## triclinic ordered Zr0.875Ti0.125O2 [P1, no. 1], V_Zr[0] defect, μ_Zr at the Zr-rich limit
ML-DFT (r2SCAN) results
energy of formation: 14.7 eV

## monoclinic BaZrGe2O7(100) surface [C2, no. 5], from the bulk band edges
ML-hybrid DFT (HSE06) results
ionisation energy: 8.7 eV

## monoclinic AgGeF3 [P21/c, no. 14]
ML-DFT (r2SCAN) results
estimated band gap Eg: 3.3 eV

## crystalline Ta3Pt gate electrode on a-ZrO2, with 4.5 O/nm² at the interface
ML-DFT (r2SCAN) results
remark: a learned potential made the glass; this method failed a lab check
effective work function of the metal on the dielectric: 3.9 eV

## orthorhombic IrAlZn(001) surface [Amm2, no. 38]
ML-DFT (r2SCAN) results
surface energy: 1.4 J/m²

## cubic Ca2PbO4 [Fd-3m, no. 227], V_Ca defect
ML-r2SCAN with HSE06 band edges results
remark: further charges may be stable
E(+/0) - E_VBM: 1.0 eV

## amorphous Fe50B50
ML-DFT (r2SCAN) results
remark: a learned potential made the glass
formation energy per atom (E_form): 0.0 eV per atom

## tetragonal La2Pd4Ga3Sb [P-4m2, no. 115]
ML-DFT (r2SCAN) results
K0: 105 GPa